Machine-learning estimates for known or invented materials (not simulated directly):

With ML-r2SCAN meta-GGA, we obtain for Al2Mn9Cr (space group P4/mmm) a shear modulus μ of 64 GPa.
With ML-r2SCAN+rVV10, we obtain for C7H3NF2 (space group P-1) a shear modulus μ of 5.6 GPa.